cubic TbHg(100)/cation-ordered rock-salt Li₃NbO₄(100) by ML-r2SCAN+rVV10 with HSE06 band edges (remark: this method failed a lab check; 4f levels left out) => n-type Schottky barrier height 0.58 eV
Rh2NiF8 in C2/m, (001) surface, from the bulk band edges by ML-r²SCAN => VBM depth below vacuum 7.81 eV
interface between ScB₂ and Si(111), with segregated Ir by ML-r²SCAN => specific interface energy γi 0.48 J/m^2
BL SnP by ML-r2SCAN+rVV10 (remark: this method failed a lab check) => interlayer separation energy 0.364 J/m^2
In₀.₃₁₂₅Al₀.₁₂₅Ga₀.₅₆₂₅As₀.₂₅P₀.₇₅/Ga₀.₇₅In₀.₂₅P interface, strained to GaAs (110) by ML-HSE06 + SOC (remark: this method failed a lab check) => valence band offset (In₀.₃₁₂₅Al₀.₁₂₅Ga₀.₅₆₂₅As₀.₂₅P₀.₇₅ relative to In₀.₂₅Ga₀.₇₅P) 0.03 eV
UPbBa₂O₆ in P2₁/c, no. 14 by ML-r2SCANh (remark: without LO-TO splitting) => ω_max(Γ) 700 cm⁻¹
(101̄) ReRa₂LiN₄ surface in P2₁/m, no. 11 by ML-r²SCAN => γ_surf 0.58 J/m^2
RbBaZnBO₄H₄F₄ in I4̄, no. 82 by ML-r²SCAN => static k value 7.9